Output of a DFT surrogate for known or invented materials.

AsMnSe in Cccm | ML-r²SCAN | estimated band gap in the presence of spin-orbit coupling 0.00 eV
Cl₂Ge₁₈H₂₄N₄O₂ in P1̄ | ML-r2SCAN+rVV10 | m_e* (DOS) 2.10 m_0
CoO₆TeTl in P312 | ML-r2SCAN with spin–orbit coupling | valence-band spin-splitting coefficient α 0.1720 eV Å
B₄Fe₃Mo₃ in Amm2 | ML-r²SCAN | imaginary part of the interband dielectric function at 2 eV 26.0